monoclinic AuCa$_{2}$In$_{3}$ (space group #8) was studied in ML-DFT (r2SCAN), where its A$_{U}$ equals 0.40.